Machine-learning estimates, not calculations

[ML-predicted r2SCAN+rVV10] orthorhombic Ag3Sn(001) deposited on cubic YPo(100): work of separation = 1.16 J/m²